Surrogate-model predictions

estimated r²SCAN+rVV10 predicts that InP(110) (F4̄3m) on BeTe(110) (F4̄3m) has a work of separation of 1.5 J/m2.